Values estimated by a neural network (not calculations)

compound	space group	case	functional	remark	result
junction between Si and Si$_{0.59375}$Ge$_{0.40625}$, coherently strained to (110)-oriented Si$_{0.8125}$Ge$_{0.1875}$	-	-	ML-HSE06 with spin–orbit coupling	this method failed a lab check	hole barrier from the first layer into the second -0.35 eV
Hg$_3$Zn$_5$Se$_8$	P$\bar{4}$, No. 81	at 300 kelvin	ML-r²SCAN	-	isotopically pure lattice thermal conductivity 1.23 W/(m K)
Ca$_3$Ga$_5$	Cmcm, No. 63	-	ML-r²SCAN	-	bulk modulus 53 GPa
zirconium triselenide (ZrSe$_3$)	P2$_1$/m, No. 11	(001) surface	ML-r²SCAN+D4	-	ionization potential 5.64 eV
V$_{10}$Mn	C2/m, No. 12	-	ML-r²SCAN	-	plasma frequency 4.79 eV
Pt$_2$SiAs	P2$_1$/m, No. 11	-	ML-r²SCAN	-	plasma frequency 4.54 eV
amorphous aluminum tin indium gallium oxide (Al$_{0.35}$Sn$_{0.31}$In$_{0.22}$Ga$_{0.12}$O$_{1.655}$)	-	-	ML-r²SCAN+rVV10	a learned potential made the glass	Young's modulus 131 GPa
junction between GaAs$_{0.75}$P$_{0.25}$ and MgS, coherently strained to (110)-oriented GaAs	-	-	ML-HSE06 with spin–orbit coupling	this method failed a lab check	electron barrier from the first layer into the second 0.46 eV